{"compound": "MoCs6O6", "space_group": "R-3", "method": "ML-r2SCAN shifted to the HSE06 gap", "refractive index along the c axis at 589 nm": 2.01}
{"compound": "dicalcium magnesium disilicate (Ca2MgSi2O7)", "space_group": "P21/c", "method": "ML-r2SCAN", "highest zone-centre LO frequency [cm^-1]": 1086}